Surrogate-model predictions

compound; space group; system; method; result
wurtzite GaN; P63mc; interstitial N next to interstitial Na; ML-HSE06; E_b (N_i[−1] + Na_i[+1] -> (N_i–Na_i)[0], positive if bound) 1.22 eV
monoclinic zirconium dioxide; -; interstitial F adjacent to interstitial Co (F_i–Co_i); ML-predicted HSE06; E_b (Co_i[+2] + F_i[0] -> (Co_i–F_i)[+2], positive if bound) 0.75 eV